Estimated by a model fitted to DFT

1. I41/amd Sn(100) on Pm-3m YbHg(110): estimated r²SCAN+rVV10 interfacial work of separation 1.7 J/m2
2. HfH2(101) with a Pd4Se(100) overlayer: estimated r²SCAN+rVV10 interfacial work of separation 3.4 J/m2